Estimated by a model fitted to DFT

rhombohedral CuRhO2(10-14)/cubic BaSnO3(100) interface by ML-r²SCAN+rVV10 → work of interfacial separation 0.93 J/m²
Pm-3m YPt3(100) on I4/mcm Mo2B(001) by ML-r²SCAN+rVV10 → work of interfacial separation 5.74 J/m²
cubic ZnTe(110)/cubic antiperovskite Na3OCl(110) interface by ML-r²SCAN+rVV10 → work of interfacial separation 0.99 J/m²
Pbam Y4C5(110) on Pm-3m TmIn3(110) by ML-r²SCAN+rVV10 → work of interfacial separation 1.63 J/m²